A fitted model's guesses for known or invented materials.

crystal	space group	system	functional	isotopically pure lattice thermal conductivity [W/(m K)]
La2ScNbS6	P21/c	at 300 K	ML-r²SCAN	2.03
Ga4SnSb2Te	I-42m	at 300 K	ML-r2SCAN+rVV10	14.5